Learned estimates of DFT results for known or invented materials (not first-principles results)

Si–Al–Y–Ti–O–N glass (24.3 at.% Si, 7.1 at.% Al, 6.3 at.% Y, 1.6 at.% Ti, 38.9 at.% O and 21.9 at.% N) by ML-r²SCAN (remark: a learned potential made the glass) => formation energy per atom (ΔEf) -2.37 eV/atom
AlGaAs2(110)/TaPd2 interface by ML-r²SCAN with HSE06 band edges (remark: this method failed a lab check) => Schottky barrier Φn 0.87 eV
RbErO2(0001)/palladium(II) selenide (100) heterostructure by ML-r²SCAN+rVV10 with HSE06 band edges (remark: 4f levels left out) => valence band offset Ev(film) − Ev(substrate) 0.03 eV
Zn5Ge4Ir (P4/mmm) by ML-r²SCAN => formation enthalpy 0.08 eV/atom
crystalline MnW electrode on a-HfSiO4, interfacial oxygen 7 nm⁻² by ML-r²SCAN (remark: a learned potential made the glass; this method failed a lab check) => effective gate work function φm,eff 5.01 eV
MgTi5Ga3 (P63/mcm) by ML-r²SCAN => formation enthalpy -0.37 eV/atom
TiCNH glass (atomic ratio Ti:C:N:H = 41:12:20:27, density 2.713 g/cm³) by ML-r²SCAN (remark: a learned potential made the glass) => static relative permittivity εr 16.4
SiCNO glass (atomic ratio Si:C:N:O = 37:44:11:8, density 2.955 g/cm³) by ML-r²SCAN+rVV10 (remark: a learned potential made the glass) => Young modulus 276 GPa
tetragonal AlNdSb2 (I-42d, No. 122), (101) surface plane by ML-r²SCAN+rVV10 => E_surf 0.79 J/m2
triclinic Be2CaAsN (P-1, No. 2) by ML-r²SCAN => mh 0.51 m0
tetragonal silver indium oxide (103) contacted by nickel monoaluminide (110) by ML-r²SCAN+rVV10 with HSE06 band edges (remark: this method failed a lab check) => Schottky barrier Φn -0.48 eV
CrAg3Sn (P21/c) by ML-r²SCAN => shear modulus 26.8 GPa